Surrogate-model predictions

Hf0.5Zr0.5O2 in hafnia's polar orthorhombic form, with Hf and Zr in alternate (001) planes, substitutional Y on the Zr site and the Cu-on-Zr substitution side by side
functional: ML-estimated HSE06
remark: shallow levels aren't counted
-2/-3 level relative to the VBM: 2.03 eV

wurtzite AlN (space group P63mc), complex of the Li_i defect and a single Ge atom replacing Al at nearest-neighbour separation
functional: ML-predicted HSE06
remark: shallow levels aren't counted
E(+2/0) − E_VBM: 3.9 eV

fluorite CaF2, complex of N replacing a F atom and interstitial C
functional: surrogate HSE06
remark: shallow levels aren't counted
energy of the +3/+2 transition above the valence band top: 2.65 eV

θ-Al2O3, interstitial Co next to interstitial H
functional: estimated HSE06
remark: shallow levels aren't counted
+3/+2 thermodynamic level (from VBM): 1.7 eV

zinc-blende ZnS (space group F-43m), vacancy of S next to interstitial Co
functional: ML-HSE06
remark: shallow levels aren't counted
0/-1 level, VBM-referenced: 2.55 eV

monoclinic HfO2, nearest-neighbor pair of calcium at a hafnium site and calcium on the hafnium site
functional: ML-estimated HSE06
remark: shallow levels aren't counted
+1/0 level, VBM-referenced: 0.34 eV

zinc-blende GaAs (space group F-43m), nearest-neighbor pair of Lu at a Ga site and Ca on the Ga site
functional: ML-HSE06
remark: shallow levels aren't counted
(0/-1) level measured from the valence band maximum: 0.09 eV

diamond (C), nearest-neighbour configuration of Ge at a site normally held by C and In on the C sublattice
functional: ML-estimated HSE06
remark: shallow levels aren't counted
+1/0 level relative to the VBM: 2.29 eV

4H-SiC, Zn at a C site beside Si in place of one C atom
functional: ML-HSE06
remark: shallow levels aren't counted
-1/-2 thermodynamic level (from VBM): 2.15 eV

zinc-blende ZnTe, complex of Na at a Zn site and a Zn vacancy
functional: ML-HSE06
remark: shallow levels aren't counted
transition level above valence band (-2/-3): 0.98 eV

α-quartz SiO2 (space group P3221), Fe-on-Si substitution immediately neighbouring the O monovacancy
functional: estimated HSE06
remark: shallow levels aren't counted
0/-1 charge-state transition energy above the VBM: 3.91 eV

bulk 2H-WS2, La_W-Mg_W complex
functional: ML-estimated HSE06
remark: shallow levels aren't counted
transition level above valence band (-1/-2): 0.83 eV

cubic Sc2O3 (space group Ia-3), B_Sc-Cd_Sc pair
functional: ML-estimated HSE06
remark: shallow levels aren't counted
+1/0 ionization level above the VBM: 0.92 eV

hafnon, HfSiO4, As at an O site paired with S at an O site
functional: estimated HSE06
remark: shallow levels aren't counted
+5/+3 thermodynamic level (from VBM): 1.1 eV

bixbyite In2O3 (space group Ia-3), first-neighbour pair formed by an extra H atom between lattice sites and P at a site normally held by O
functional: ML-predicted HSE06
remark: shallow levels aren't counted
transition level above valence band (+2/0): 1.67 eV

wurtzite GaN, one Ge atom in place of a host Ga atom paired with Ca occupying one Ga site at nearest-neighbour distance
functional: ML-estimated HSE06
remark: shallow levels aren't counted
location of ε(+1/0) above the valence band edge: 0.18 eV

β-Si3N4, Ag_Si-La_Si complex
functional: surrogate HSE06
remark: shallow levels aren't counted
(-1/-2) level measured from the valence band maximum: 1.8 eV